Estimated by a model fitted to DFT

ML-predicted hybrid DFT (HSE06) gives the complex formed by Al at the Hf position and Li at the Hf position in polar orthorhombic hafnia (Pca2_1) a pairing energy (positive = bound) for Al_{Hf}^0 + Li_{Hf}^0 -> (Al_{Hf}-Li_{Hf})^0 of 1.37 eV.

estimated hybrid DFT (HSE06) predicts that Ge on Zr's site next to Re on Zr's site in monoclinic ZrO2 (P21/c) has a pairing energy (positive = bound) for Ge_{Zr}^2- + Re_{Zr}^+ -> (Ge_{Zr}-Re_{Zr})^- of 0.52 eV.

estimated hybrid DFT (HSE06) predicts that Si on Ge's site next to Zn on Ge's site in rutile GeO2 (P42/mnm) has a pairing energy (positive = bound) for Si_{Ge}^0 + Zn_{Ge}^0 -> (Si_{Ge}-Zn_{Ge})^0 of 0.33 eV.

surrogate hybrid DFT (HSE06) predicts that the complex formed by Ba at the Al position and Be at the Al position in theta-aluminum oxide has a pairing energy (positive = bound) for Ba_{Al}^0 + Be_{Al}^- -> (Ba_{Al}-Be_{Al})^- of 1.06 eV.